Estimates, from a fitted model

For each compound: ML-estimated elastic constant C44 [GPa]; ML-estimated total thermal conductivity [W/(m K)]; ML-estimated Hill shear modulus [gigapascals]; ML-estimated highest optical phonon frequency [cm⁻¹]
Bi2K3Cl9 (#164) is 8.3 0.474 7.6 280
Ti0.13V0.87 is 40.8 18.1 42.9 293
FeLi9Br3Cl8 is 15.3 1.15 14.5 346
La0.47Pb0.53MnO3 (#167) is 80 8.0 72 632
Bi2RbBr7 is 7.2 0.318 5.9 181
Zn2Ge is 39.9 21.4 36.2 188
R-3c Ca0.99Mg0.01CO3 is 35.9 2.90 34.5 1488
HfAl0.7Zn2.3 is 73 30.0 64 292
Mn0.98Mg0.01Ca0.0095Pb0.0005CO3 is 43.7 3.90 47.7 1437
ZnLi0.5Ni0.5 is 74 117 39.7 385
Zn0.592Pb0.148Fe0.18Mg0.08Yb2O4 is 62 2.91 56 681
Cu3RuF10 is 28.1 1.82 22.3 646
Pb2RuCrF10 is 20.7 0.86 21.0 671
La0.84VBi0.16O4 is 37.0 2.29 37.5 901
RuLa is 18.3 26.3 24.0 233
FeCoMo is 108 17.6 96 316